Estimated by a model fitted to DFT

Compound, Method, Remark, Work of separation [J/m²]
Pm-3m KMgH3(110) on Fm-3m AgCl(100), ML-estimated r²SCAN+rVV10, -, 0.77
Pm3̄m Cu₃Au(110) grown on R3̄ ZnPtF₆(011̄2), ML-estimated r²SCAN+rVV10, this method failed a lab check: work of separation, 1.14
P4₂/mnm TaO₂(100) grown on Cmcm NbB(111), ML-estimated r²SCAN+rVV10, -, 2.59
F-43m ZnS(110) on P-3m1 CaCd2As2(0001), ML-estimated r²SCAN+rVV10, -, 0.57